an ML model of a dielectric-dependent hybrid with spin–orbit coupling predicts that the β-Ga0.75Al1.25O3–β-Ga1.25Al0.75O3 heterointerface, strained to β-Ga2O3 (001) (remark: this method failed a lab check) has a valence band offset (β-Al1.25Ga0.75O3 relative to β-Al0.75Ga1.25O3) of -0.14 eV.
ML-r²SCAN+rVV10 gives rhombohedral NaSc2PS2 in R-3m a shear modulus G of 46.7 GPa.
ML-r²SCAN+rVV10 gives amorphous Fe80Zn20 oxide (remark: a learned potential made the glass) a density of 5.28 g/cm^3.
ML-r²SCAN+rVV10 with HSE06 band edges gives a tetragonal CoPt (001) contact to tetragonal Sr2ZnN2 (001), lattice match 3 (remark: this method failed a lab check) an n-type SBH of 1.10 eV.
ML-DFT-r2SCAN predicts that amorphous Hf86Sr14 oxynitride with 38% N (remark: a learned potential made the glass) has a zero-frequency dielectric constant of 21.2.
ML-HSE06 with spin–orbit coupling predicts that Hg0.125Mg0.875S/Cd0.5625Mg0.4375S0.25Se0.75 on GaAs(110) (remark: this method failed a lab check) has a conduction band offset (Cd0.5625Mg0.4375S0.25Se0.75 relative to Hg0.125Mg0.875S) of -0.26 eV.
an ML model of the study of a defect (r²SCAN+rVV10, against HSE06's band edges) predicts that In-site Er in InSb in P6$_{3}$mc (remark: further charges may be stable) has a defect formation energy E_f (EF at midgap, most favorable chemical potentials) of 1.52 eV.
ML-DFT-HSE06 gives V_{As} in hexagonal CaCuAs in P6_3/mmc (remark: further charges may be stable) a (0/+1) level relative to the valence band maximum of 0.36 eV.
ML-r²SCAN+rVV10 with HSE06 band edges predicts that Cr_{Bi} in tetragonal bismuthyl chloride in P4/nmm (remark: further charges may be stable) has a (0/+1) level relative to the valence band maximum of 1.22 eV.
ML-DFT-r2SCAN gives a NiP contact to AlGaN2 (0001) an energy per unit interface area of 1.41 J/m2.
ML-r²SCAN+rVV10, without spin-orbit coupling, averaged at 300 K, over all directions predicts that cubic V2Si2O7 in Fd-3m has an average effective mass of holes of 5.8 m_0.
ML-DFT-r2SCAN predicts that amorphous In55Zn43Zr2 oxide (remark: a learned potential made the glass) has a zero-frequency dielectric constant of 15.1.
ML-r²SCAN+rVV10 gives hexagonal TaB2 (10-11) grown on fcc Co (111) (remark: this method failed a lab check) a work per unit area to separate the interface into two free surfaces of 3.93 J/m2.
ML-DFT-r2SCAN predicts that the triclinic HfZrCuAg2O6 (001) surface in P-1 has a surface energy σ of 0.82 J/m2.
ML-r²SCAN with HSE06 band edges predicts that a Zr3Au contact to GaAs (110) (remark: this method failed a lab check) has an n-type SBH of 0.49 eV.
ML-r²SCAN+rVV10 with HSE06 band edges gives Sn_{In} in orthorhombic SrIn2Se4 in Fddd (in the growth that favours it most) (remark: further charges may be stable) a defect formation energy with EF halfway between the VBM and CBM of 0.18 eV.